Estimates, from a fitted model

For each compound: ML-estimated bulk modulus [GPa]; ML-estimated thermal conductivity κ [W/(cm K)]; ML-estimated highest phonon frequency [wavenumbers]
ReBr2 20.5 0.033 242
YP12Co4 152 0.09 484
Li0.6Na0.4 9.3 0.77 276
SrY4BiIO8 92 0.013 664
LaFe4Si12 149 0.070 478
SrSn(SiO3)3 121 0.027 1099
Tl2AuF7 32.0 0.008 603
Na9Zr6N11 96 0.058 628
hexagonal Mn2Si (P63/mmc) 146 0.10 416
Mn2W3O8 156 0.060 770
Ba2CS4 31.9 0.011 1030
Zr0.6Ti0.4O2 163 0.038 795
Cl7Cs2HfK 16.0 0.0057 329
Mo3NPb2 133 0.08 584
F 4.01 0.023 1108
cubic Mg0.97Ga1.98Se0.6O3.4 (Fd-3m) 145 0.056 682
V0.72Mo0.28O2 194 0.040 772
cubic MgS0.2Se0.8 (F-43m) 63 0.033 287
orthorhombic SbN2 (Pnnm) 62 0.12 1105
Na6Co2Se5 27.2 0.014 276
Ge3Sb6.21Cl0.79 (Im-3m) 37.3 0.023 260
Nb0.9Co0.1 189 0.26 250
monoclinic AgSeF5 (Cc) 18.9 0.0040 625
Sb(Mo3S4)2 88 0.030 439
triclinic CaS2O6F2 (P-1) 21.7 0.016 1252
FeSbO3 96 0.051 701
Li6Hf3H2O10 94 0.026 1488
Ni2TeO5 171 0.08 742
EuSi3Pd 92 0.18 366
YS2 84 0.029 418
PrNbO4 132 0.028 808
NaCa4V3O12 76 0.026 919